Machine-learned estimates follow: all values approximate what the named method would give, and none is a calculation or measurement. Some random noise has been added.

Within ML-r2SCAN meta-GGA, the segregation energy (final minus initial energy as the dopant leaves the semiconductor interior for the best interface site) for the HfGe/SiGe(001) heterointerface hosting an interstitial vanadium atom (remark: an idealized interface) comes to -1.8 eV.
The predicted interfacial segregation energy (energy at the preferred interface site, taking the semiconductor interior as zero) for an extra oxygen atom between lattice sites sitting between the a-Ga₂O₃ film and the Ge(001) surface (remark: an idealized interface; a learned potential made the glass), using ML-r2SCAN meta-GGA, is -2.9 eV.
We consider elemental silicon containing the Ru_i defect attached to the vacancy-dopant cluster Mg4V, for which the ML-HSE06 hybrid DFT incremental binding energy (separate cluster and interstitial minus the combined complex, all neutral) is 3.0 eV.
The value we adopt for the ML-HSE06 hybrid DFT binding energy (positive = bound) for neutral pair from neutral constituents of niobium replacing titanium paired with an interstitial chromium atom in rutile titanium dioxide is 0.2 eV.
Applied to the Y–Sc complex (Y_Cu–Sc_i) in Cu2O (red copper oxide) (Pn-3m), ML-HSE06 hybrid DFT gives the pairing energy (neutral pair from neutral constituents, isolated defects minus complex) as about 1.78 eV.
Evaluating the relaxed separation work for BaO-ended cubic perovskite-type BaZrO₃(001) coated with Ru(0001), with nitrogen at an areal density of 9.5 nm^-2 at the boundary (remark: this method failed a lab check: a work of adhesion's change between two substrates) with ML-r2SCAN+rVV10 gives 0.94 J/m^2.
If you need the binding energy Eb (energy cost of separating the pair) for neutral pair from neutral constituents for a Ni–Pt defect pair (Ni_Si–Pt_i) in Si (elemental silicon), ML-HSE06 hybrid DFT gives 1.62 eV.
For fluorine at an interstitial site at the Si(111) face beneath a layer of Bi (remark: an idealized interface), the dopant segregation energy (positive if the dopant prefers the semiconductor interior to every interface site) expected from ML-r2SCAN meta-GGA is -2.2 eV.
For the work of separation (relaxed, with the impurity staying on whichever surface gives the lower energy) for TiN(001) on ζ-Fe2N-type Mo₂C(111) with 0.44 ML of fluorine where the two meet (remark: this method has passed no lab check, and failed one on pairs that react), the ML-r2SCAN+rVV10 value is about 1.66 J/m^2.
For the Cu(111)/Al₂O₃(112̄0) (corundum type) interface with oxygen at a coverage of 0.47 ML (remark: not checked against measurements), the ML-r2SCAN meta-GGA interfacial work of separation (both surfaces relaxed, impurity retained by the one that binds it more strongly) is 1.63 J/m^2.
Result for diamond cubic Si (Fd-3m) containing the titanium interstitial attached to the vacancy-dopant cluster Al2V, ML-HSE06 hybrid DFT level, sequential binding energy (energy with which the preformed neutral cluster holds one further neutral interstitial): 2.0 eV.
Checked the ML-r2SCAN meta-GGA relaxed work of separation (cost per unit area of detaching the film, with the impurity on the more favourable face) for Mo(110)/SrO-ended cubic perovskite-type SrTiO₃(001) with an amount of boron equivalent to 1/3 ML between film and substrate (remark: not checked against measurements) and got about 1.9 J/m^2.
ML-HSE06 hybrid DFT | the selenium–gold complex (Se_C–Au_Si) in zinc-blende carborundum | binding energy E_b (neutral pair from neutral constituents, positive means attraction) | 2.9 eV
